Estimates for ideal, clean interfaces

crystal & theory & remark & result \\
\hline
P6/mmm TiB2(10-11) on P63/mmc Hf(10-10) & ML-estimated r2SCAN+rVV10 & - & work of separation (WoS) 4.31 J m-2 \\
MoSi₂(110) (I4/mmm)/La₂O₃(0001) (P3̄m1) junction & ML-estimated r2SCAN+rVV10 & this method failed a lab check: work of separation & work of separation (WoS) 1.14 J m-2 \\
I4/mcm CuAl2(110) on Fm-3m NbC(100) & ML-estimated r2SCAN+rVV10 & - & work of separation (WoS) 1.69 J m-2 \\
YPt₃(100) (Pm3̄m)/KH(100) (Fm3̄m) junction & ML-estimated r2SCAN+rVV10 & this method failed a lab check: work of separation & work of separation (WoS) 1.73 J m-2 \\
Ir(111) bonded to SrMoO₄(112) & ML-estimated r2SCAN+rVV10 & this method failed a lab check: a work of adhesion's change between two substrates & interfacial cleavage energy 0.82 J m-2 \\
TiN(001) on SrVO3(110) (cubic perovskite structure) & ML-estimated r2SCAN+rVV10 & this method has passed no lab check, and failed one on pairs that react & interfacial cleavage energy 1.32 J m-2 \\
Fm-3m LaTe(100) on P6/mmm MgB2(0001) & ML-estimated r2SCAN+rVV10 & - & work of separation (WoS) 2.66 J m-2 \\
Tm(0001) (P6₃/mmc)/BeO₂H₂(101) (P2₁2₁2₁) junction & ML-estimated r2SCAN+rVV10 & this method failed a lab check: work of separation & work of separation (WoS) 1.21 J m-2 \\
PtSi(011) (Pnma)/Pb₂O₃(102̄) (P2₁/c) junction & ML-estimated r2SCAN+rVV10 & this method failed a lab check: work of separation & work of separation (WoS) 2.64 J m-2 \\
Li₂Te(110) (Fm3̄m)/BaO(100) (Fm3̄m) junction & ML-estimated r2SCAN+rVV10 & - & work of separation (WoS) 0.48 J m-2 \\
Ir(111) on NiSi(011) (MnP structure) & ML-estimated r2SCAN+rVV10 & this method has passed no lab check, and failed one on pairs that react & interfacial cleavage energy 4.19 J m-2 \\
Mg(0001) bonded to WSi₂(110) & ML-estimated r2SCAN+rVV10 & this method has passed no lab check, and failed one on pairs that react & interfacial cleavage energy 2.1 J m-2 \\
Cu₂O(111) (Pn3̄m)/Ba₅Ta₄O₁₅(0001) (P3̄m1) junction & ML-estimated r2SCAN+rVV10 & - & work of separation (WoS) 0.74 J m-2 \\
HfGe₂(010) (Cmcm)/TaAs₂(101̄) (C2/m) junction & ML-estimated r2SCAN+rVV10 & - & work of separation (WoS) 1.87 J m-2 \\
Pm-3m CsBr(110) on Fm-3m LiCl(100) & ML-estimated r2SCAN+rVV10 & - & work of separation (WoS) 0.27 J m-2 \\
P3112 V6C5(0001) on Pm-3m SrMg(111) & ML-estimated r2SCAN+rVV10 & - & work of separation (WoS) 2.53 J m-2 \\
P-3m1 Co2AlSi2(01-11) on Pm-3m LaCd(100) & ML-estimated r2SCAN+rVV10 & - & work of separation (WoS) 2.84 J m-2 \\
Ti₂AlN(0001) (P6₃/mmc)/MnPt(110) (P4/mmm) junction & ML-estimated r2SCAN+rVV10 & - & work of separation (WoS) 4.66 J m-2 \\
P63/mmc NiSb(10-10) on Fm-3m Pt(100) & ML-estimated r2SCAN+rVV10 & - & work of separation (WoS) 2.85 J m-2 \\
NdOCl(001) (P4/nmm)/GeTe(100) (Fm3̄m) junction & ML-estimated r2SCAN+rVV10 & - & work of separation (WoS) 0.44 J m-2 \\
Ti₅Si₃(101̄1) (P6₃/mcm)/ZrB₁₂(110) (Fm3̄m) junction & ML-estimated r2SCAN+rVV10 & - & work of separation (WoS) 4.7 J m-2 \\
PtSi(100) (Pnma)/NaInSe₂(011̄2) (R3̄m) junction & ML-estimated r2SCAN+rVV10 & this method failed a lab check: work of separation & work of separation (WoS) 0.96 J m-2 \\
LaInO₃(100) (Pnma)/GaAs(110) (F4̄3m) junction & ML-estimated r2SCAN+rVV10 & - & work of separation (WoS) 1.31 J m-2 \\
CaHBr(001) (P4/nmm)/Si₃N₄(101̄0) (P6₃/m) junction & ML-estimated r2SCAN+rVV10 & - & work of separation (WoS) 0.31 J m-2 \\